Values estimated by a neural network for materials that may not exist

ML-DFT-r2SCAN run on CuPdPt2O6 (No. 65) finished: estimated E_g^SOC = 0.30 eV
ML-r2SCAN+U run on Sr8GaV3O16 (No. 12) finished: mean-field estimate of the ordering temperature = 61 K
ML-DFT-r2SCAN run on NiCu2Nb8 (No. 44) finished: daylight transmittance of a 10 nm film = 16.2 %
ML-DFT-r2SCAN run on SrY2Au3 (No. 36) finished: resistivity–mean free path product along the worst axis = 31.1 ×10⁻¹⁶ Ω m²
ML-DFT-r2SCAN run on MgCdGaSe3 (Cm), at 300 K finished: lattice thermal conductivity of a polycrystal with 100 nm grains = 2.40 W/(m K)
ML-r2SCAN+U+rVV10 run on CsTiCl3 (No. 12) finished: shear sound velocity = 1.60 km s⁻¹
ML-r2SCAN+SOC run on Fr2H2O (No. 15) finished: r2SCAN-calculated gap including spin-orbit effects = 2.71 eV
ML-DFT-r2SCAN run on La4RhPd (No. 6) finished: interband contribution to ε_2 at 1 eV = 42.0